Machine-learning estimates, not calculations

[ML-predicted r2SCAN+rVV10] zirconium (10-11) grown on Nb3S4 (10-10): ideal work of separation (W_sep) = 2.79 J/m^2
[ML-predicted r2SCAN+rVV10] Fm-3m VH2(111) on Cmcm InVO4(011) (remark: this method failed a lab check: work of separation): ideal work of separation (W_sep) = 1.54 J/m^2
[ML-predicted r2SCAN+rVV10] yttrium dihydride (110) grown on Li2CeP2 (0001) (remark: this method failed a lab check: work of separation): ideal work of separation (W_sep) = 1.46 J/m^2
[ML-predicted r2SCAN+rVV10] P4132 Mo3Al2C(100) on Cmc21 WP2(010): ideal work of separation (W_sep) = 2.97 J/m^2
[ML-predicted r2SCAN+rVV10] strontium titanate (110) grown on lead(II) oxide (100): ideal work of separation (W_sep) = 0.42 J/m^2
[ML-predicted r2SCAN+rVV10] sodium pentasulfide (110) grown on bismuth ferrite (11-20): ideal work of separation (W_sep) = 0.66 J/m^2
[ML-predicted r2SCAN+rVV10] MgCu2 (100) grown on YGa2 (0001): ideal work of separation (W_sep) = 2.36 J/m^2
[ML-predicted r2SCAN+rVV10] palladium (110) grown on lanthanum copper oxyselenide (102) (remark: this method failed a lab check: work of separation): ideal work of separation (W_sep) = 1.93 J/m^2